# Values estimated by a neural network for known or invented materials (not first-principles results)

KHgF3(110)/Ba4As2O(101) heterojunction / ML-r2SCAN+rVV10 with HSE06 band edges / valence band offset of KHgF3 with respect to Ba4As2O -2.10 eV
P42/mnm ZnF2(100) on C2/c SrSiO3(10-1) / ML-r2SCAN+rVV10 with HSE06 band edges / valence band offset of ZnF2 with respect to SrSiO3 -1.31 eV
P63mc MgTe(10-10) on P6222 CrSi2(10-10) / ML-r2SCAN+rVV10 with HSE06 band edges / valence band offset of MgTe with respect to CrSi2 -1.14 eV
P-1 CaGe2O5(010) on F-43m CdSe(110) / ML-r2SCAN+rVV10 with HSE06 band edges / valence band offset of CaGe2O5 with respect to CdSe -2.40 eV
Ba2ZnN2(101)/Bi2O2Te(112) heterojunction / ML-r2SCAN+rVV10 with HSE06 band edges / valence band offset of Ba2ZnN2 with respect to Bi2O2Te -0.16 eV
KBiS2(10-14)/orthorhombic BiVO4(001) heterojunction / ML-r2SCAN+rVV10 with HSE06 band edges / valence band offset of KBiS2 with respect to BiVO4 1.99 eV
SiC(110) [F-43m]/In4Te3(010) heterojunction / ML-r2SCAN+rVV10 with HSE06 band edges / valence band offset of SiC with respect to In4Te3 -1.47 eV
BiSe2(100)/tetragonal HfO2(100) heterojunction / ML-r2SCAN+rVV10 with HSE06 band edges / valence band offset of BiSe2 with respect to HfO2 2.59 eV
AlInAs2(100) [zincblende (110)]/AgScSe2(10-10) heterojunction, fit 2 / ML-r2SCAN+rVV10 with HSE06 band edges / valence band offset of AlInAs2 with respect to AgScSe2 -0.04 eV
GaAs(111)A/AlGaN2(100) [wurtzite (11-20)] heterojunction / ML-r2SCAN+rVV10 with HSE06 band edges / valence band offset of GaAs with respect to AlGaN2 1.96 eV
CuBr(110)/cubic C(111) heterojunction / ML-r2SCAN+rVV10 with HSE06 band edges / valence band offset of CuBr with respect to C 0.80 eV
SnS2(0001)/LiZnP(110) heterojunction / ML-r2SCAN+rVV10 with HSE06 band edges / valence band offset of SnS2 with respect to LiZnP -1.84 eV